Machine-learning estimates, not calculations

{"compound": "zinc-blende GaP", "space_group": "F-43m", "system": "nearest-neighbor pair of an O atom occupying a P site and Fe on the Ga site", "method": "estimated HSE06", "binding energy (positive if they attract) (between neutral defects) [eV]": 1.64}
{"compound": "In0.5Ga0.5As, with In and Ga in alternate (001) planes (the real alloy is mostly random)", "system": "Ba in interstitial configuration in the +2 charge state", "method": "ML-predicted r2SCAN", "diffusion barrier [eV]": 1.09}
{"compound": "wurtzite ZnO", "system": "Cr_i defect with a single Mg atom replacing Zn as its nearest neighbour", "method": "ML-HSE06", "complex binding energy for total charge 0 [eV]": 0}
{"compound": "bulk 2H-WSe2", "system": "Ca on W's site next to Lu on W's site", "method": "surrogate HSE06", "binding energy associated with Ca_W(0) + Lu_W(+1) → Ca_W–Lu_W(+1) [eV]": 1.57}
{"compound": "baddeleyite-type HfO2", "system": "N_i interstitial beside a scandium atom occupying a hafnium site", "method": "ML-HSE06", "binding energy (positive if they attract) (Sc_Hf(-1) + N_i(-3) → Sc_Hf–N_i(-4)) [eV]": -0.44}
{"compound": "baddeleyite (ZrO2)", "system": "complex of Al on the Zr site and substitutional Ta on the Zr sublattice", "method": "ML-estimated HSE06", "remark": "shallow levels aren't counted", "+1/0 level relative to the VBM [eV]": 0.71}
{"compound": "bixbyite In2O3", "system": "Ca-on-In substitution adjacent to the F-on-O substitution", "method": "ML-HSE06", "remark": "shallow levels aren't counted", "E_C − ε(+1/0) [eV]": 2.27}
{"compound": "zinc-blende InP", "system": "Mg occupying one In site in the first coordination shell of Ba substituting for In", "method": "surrogate HSE06", "binding energy (positive if they attract) (Ba_In(+1) + Mg_In(-1) → Ba_In–Mg_In(0)) [eV]": 0.54}
{"compound": "α-quartz GeO2", "space_group": "P3121", "system": "H_i-H_i pair", "method": "ML-predicted HSE06", "binding energy (positive if they attract) (H_i(+1) + H_i(+1) → H_i–H_i(+2)) [eV]": -0.67}
{"compound": "zinc-blende SiGe", "space_group": "F-43m", "system": "one N atom in an interstitial position in the first coordination shell of the Zn-on-Si substitution, an ordered alloy", "method": "estimated HSE06", "remark": "shallow levels aren't counted", "0/-1 level relative to the VBM [eV]": 0.13}
{"compound": "CdTe", "system": "interstitial Hf atom [+2], zinc-blende", "method": "surrogate r2SCAN", "energy barrier for diffusion (excluding formation) [eV]": 1.18}
{"compound": "bulk hexagonal BN", "system": "Mo on B's site next to O on N's site", "method": "estimated HSE06", "complex binding energy for total charge -1 [eV]": 2.88}
{"compound": "anatase TiO2", "system": "Nb on the Ti site next to a S_O substitution", "method": "estimated HSE06", "binding energy of the complex formed via Nb_Ti(+1) + S_O(+7) → Nb_Ti–S_O(+8) [eV]": -0.68}
{"compound": "bulk 2H-MoS2", "system": "Al at a site normally held by Mo with the As_Mo substitutional defect as its nearest neighbour", "method": "estimated HSE06", "remark": "shallow levels aren't counted", "0/-1 ionization level above the VBM [eV]": 0.06}
{"compound": "rutile SnO2", "space_group": "P42/mnm", "system": "Te occupying one O site as a nearest neighbour of Cl substituting for O", "method": "ML-predicted HSE06", "fixed-charge binding energy for Cl_O(+1) + Te_O(+6) → Cl_O–Te_O(+7) [eV]": -1.16}
{"compound": "cubic diamond (C)", "system": "complex of the O interstitial and the Mg-on-C substitution at nearest-neighbour separation", "method": "ML-HSE06", "binding energy for E_F pinned at the conduction band's bottom [eV]": -0.49}
{"compound": "alpha-Al2O3", "space_group": "R-3c", "system": "nearest-neighbour configuration of substitutional Zn on the Al site and substitutional Ca on the Al site", "method": "ML-estimated HSE06", "neutral-state association energy [eV]": 0.58}
{"compound": "β-Ga2O3", "space_group": "C2/m", "system": "La on Ga's site next to W on Ga's site", "method": "ML-predicted HSE06", "remark": "shallow levels aren't counted", "location of ε(+3/+2) above the valence band edge [eV]": 1.84}
{"compound": "InGaZnO4", "space_group": "P2/m", "system": "nearest-neighbor pair of P in place of one In atom and N replacing an O atom, an ordered alloy", "method": "ML-predicted HSE06", "binding energy (positive if they attract) (N_O(0) + P_In(+2) → N_O–P_In(+2)) [eV]": 0.27}
{"compound": "fluorite CaF2", "system": "Sc on Ca's site next to W on Ca's site", "method": "ML-HSE06", "remark": "shallow levels aren't counted", "transition level above valence band (-2/-3) [eV]": 9.32}
{"compound": "w-AlN", "system": "Na in place of one Al atom beside substitutional Hf on the Al sublattice", "method": "ML-HSE06", "binding energy (positive if they attract) (between neutral defects) [eV]": 4.57}
{"compound": "3C-SiC", "system": "complex of oxygen replacing a carbon atom and scandium on the carbon site", "method": "surrogate HSE06", "binding energy evaluated at mid-gap [eV]": 1.4}
{"compound": "zinc-blende ZnS", "space_group": "F-43m", "system": "nearest-neighbour configuration of a single Cl interstitial and Hf occupying one Zn site", "method": "ML-HSE06", "neutral-state association energy [eV]": 2.39}
{"compound": "cubic GaAs", "system": "Cu substituting for Ga directly beside the Hf_Ga substitutional defect", "method": "estimated HSE06", "remark": "shallow levels aren't counted", "ε(0/-1) referenced to the valence band edge [eV]": 0.23}